ML-r2SCAN gives Tm$_6$Mg$_2$ON in Fm$\bar{3}$m a real part of the dielectric constant at a wavelength of 633 nm of 4.2.